Os(0001) on C(110) (diamond structure)
functional: ML-r²SCAN+rVV10
remark: this method failed a lab check
work of separation: 5.19 J/m²

Ga (010) in contact with Mo-terminated SrMoO3 (001) (cubic perovskite structure)
functional: ML-r²SCAN+rVV10
remark: this method failed a lab check
work of separation: 1.47 J/m²

Na (110) in contact with VSi-terminated V3Si (001) (A15 structure)
functional: ML-r²SCAN+rVV10
remark: this method failed a lab check
work of separation: 1.32 J/m²

Ta (110) in contact with PbO (001) (litharge structure)
functional: ML-r²SCAN+rVV10
remark: this method failed a lab check
work of separation: 1.00 J/m²

AgMg (110) in contact with HfGeO4 (112) (scheelite structure)
functional: ML-r²SCAN+rVV10
remark: this method failed a lab check
work of separation: 1.99 J/m²

Li (110) in contact with WSi2 (101) (molybdenum disilicide structure)
functional: ML-r²SCAN+rVV10
remark: this method failed a lab check
work of separation: 2.39 J/m²

Mo(110) on Nb2C(0001) (anti-CdI2 structure)
functional: ML-r²SCAN+rVV10
remark: this method failed a lab check
work of separation: 5.48 J/m²

W (110) in contact with Ta-terminated TaN (10−11) (tungsten carbide structure)
functional: ML-r²SCAN+rVV10
remark: this method failed a lab check
work of separation: 5.00 J/m²

Au (111) in contact with B-terminated AlB2 (0001) (aluminium diboride structure)
functional: ML-r²SCAN+rVV10
remark: this method failed a lab check
work of separation: 2.29 J/m²

Hf (0001) in contact with CeO2 (111) (fluorite structure)
functional: ML-r²SCAN+rVV10
remark: this method failed a lab check
work of separation: 3.11 J/m²

Sb(0001) on ZrC(001) (rock salt structure)
functional: ML-r²SCAN+rVV10
remark: this method failed a lab check
work of separation: 0.77 J/m²

Pt3Sn (111) in contact with HfO2 (210) (polar orthorhombic hafnia structure)
functional: ML-r²SCAN+rVV10
remark: this method failed a lab check
work of separation: 1.35 J/m²

Na (110) in contact with Sn-terminated Ti2SnC (0001) (211 MAX structure)
functional: ML-r²SCAN+rVV10
remark: this method failed a lab check
work of separation: 1.41 J/m²

W (110) in contact with Ga2O3 (010) (β-gallia structure)
functional: ML-r²SCAN+rVV10
remark: this method failed a lab check
work of separation: 3.05 J/m²

Co (0001) in contact with PbWO4 (001) (scheelite structure)
functional: ML-r²SCAN+rVV10
remark: this method failed a lab check
work of separation: 0.88 J/m²

AgMg (110) in contact with BaWO4 (101) (scheelite structure)
functional: ML-r²SCAN+rVV10
remark: this method failed a lab check
work of separation: 0.54 J/m²

Zr (0001) in contact with Pt2Si (101) (ThH2 structure)
functional: ML-r²SCAN+rVV10
remark: this method failed a lab check
work of separation: 4.09 J/m²

Cu (001) in contact with Nb-terminated Nb2AlC (0001) (211 MAX structure)
functional: ML-r²SCAN+rVV10
remark: this method failed a lab check
work of separation: 4.33 J/m²

Ag (001) in contact with BeAl2O4 (100) (olivine structure)
functional: ML-r²SCAN+rVV10
remark: this method failed a lab check
work of separation: 1.22 J/m²

Cr(110) on LiAlO2(100) (γ-LiAlO2 structure)
functional: ML-r²SCAN+rVV10
remark: this method failed a lab check
work of separation: 0.86 J/m²

Pd (111) in contact with WC-terminated W2C (110) (ζ-Fe2N structure)
functional: ML-r²SCAN+rVV10
remark: this method failed a lab check
work of separation: 4.34 J/m²

La(111) on Mg-ended KMgF3(001) (cubic perovskite structure)
functional: ML-r²SCAN+rVV10
remark: this method failed a lab check
work of separation: 0.69 J/m²

Cd (0001) in contact with YSi (010) (CrB structure)
functional: ML-r²SCAN+rVV10
remark: this method failed a lab check
work of separation: 1.50 J/m²

CuPd (110) in contact with Nb2O5 (100) (B-type pentoxide structure)
functional: ML-r²SCAN+rVV10
remark: this method failed a lab check
work of separation: 1.05 J/m²

Pb(111) on NiSi2(110) (fluorite structure)
functional: ML-r²SCAN+rVV10
remark: this method failed a lab check
work of separation: 1.15 J/m²

Pt3Sn(111) on NbN(110) (rock salt structure)
functional: ML-r²SCAN+rVV10
remark: this method failed a lab check
work of separation: 3.22 J/m²

Hf (0001) in contact with RuO2 (100) (rutile structure)
functional: ML-r²SCAN+rVV10
remark: this method failed a lab check
work of separation: 6.09 J/m²

Os (0001) in contact with Ti-terminated CaTiO3 (010) (orthorhombic perovskite structure)
functional: ML-r²SCAN+rVV10
remark: this method failed a lab check
work of separation: 1.81 J/m²

Sn (100) in contact with Mo-terminated SrMoO3 (001) (cubic perovskite structure)
functional: ML-r²SCAN+rVV10
remark: this method failed a lab check
work of separation: 1.18 J/m²

Fe(110) on Sr-ended SrZrO3(101) (orthorhombic perovskite structure)
functional: ML-r²SCAN+rVV10
remark: this method failed a lab check
work of separation: 1.33 J/m²

Rh (001) in contact with ZrO2 (100) (polar orthorhombic hafnia structure)
functional: ML-r²SCAN+rVV10
remark: this method failed a lab check
work of separation: 1.85 J/m²

Tl (0001) in contact with SrMoO4 (112) (scheelite structure)
functional: ML-r²SCAN+rVV10
remark: this method failed a lab check
work of separation: 0.41 J/m²